Neural-network predictions for real and hypothetical materials.

amorphous Zn40S38Hf22 oxide / ML-r²SCAN+rVV10 (remark: a learned potential made the glass) / density: 5.06 g cm⁻³
InAsSeO3 (P1), evaluated at temperature T = 300 K / ML-r²SCAN+rVV10 / lattice thermal conductivity without isotope scattering: 2.30 W/(m·K)
crystalline V3Os on amorphous ZrO2 / ML-DFT-r2SCAN (remark: a learned potential made the glass) / work of adhesion W_ad for rigid separation: 3.68 J/m²
amorphous In11As13Se62Te14 / ML-r²SCAN+rVV10 (remark: a learned potential made the glass) / formation energy per atom: -0.12 eV/atom
Ba2Np2Mn4SnGe7 (I4/mmm) / ML-DFT-r2SCAN / formation energy: -0.48 eV/atom
CdS/In0.125Ga0.875P0.8125Sb0.1875 interface, (001) orientation, at the in-plane lattice constant of InP / ML-HSE06 with spin–orbit coupling (remark: this method failed a lab check) / CBO (In0.125Ga0.875P0.8125Sb0.1875 − CdS): 0.49 eV
SrPdSn (P-62m) / ML-r²SCAN, quasi-harmonic to first order / r²SCAN orientation-averaged coefficient of linear thermal expansion at 300 K: 17.1 ×10⁻⁶ K⁻¹
MgZrSnO4 (Pc), evaluated at temperature T = 300 K / ML-DFT-r2SCAN / lattice thermal conductivity without isotope scattering: 3.2 W/(m·K)
non-crystalline Al0.44La0.32Hf0.24O1.62 / ML-r²SCAN with HSE06's shift (remark: a learned potential made the glass; this method failed a lab check) / estimated optical gap E_opt from Tauc extrapolation: 5.77 eV
non-crystalline B0.77Sc0.15Zr0.08O1.54 / ML-DFT-r2SCAN (remark: a learned potential made the glass) / static dielectric constant ε_0: 6.51
Pb3Bi2Pd6 (Fddd) / ML-r²SCAN+rVV10 / formation energy: -0.22 eV/atom
KCaUBr6 (P-31c) / ML-r²SCAN+U / formation energy: -2.01 eV/atom
W(110) on TaN(11−20) (ε-TaN structure) / ML-r²SCAN+rVV10 (remark: this method failed a lab check) / work of interfacial separation per unit area: 3.65 J/m²
NaMgBrCl2 (Pnma) / ML-DFT-HSE06 / estimated band gap: 5.79 eV
La6Ti2In (C2/m) / ML-r²SCAN+rVV10 / formation energy: -0.05 eV/atom
CaAl6Si3As (P-6m2) / ML-r²SCAN, quasi-harmonic to first order / r²SCAN orientation-averaged coefficient of linear thermal expansion at 300 K: 12.5 ×10⁻⁶ K⁻¹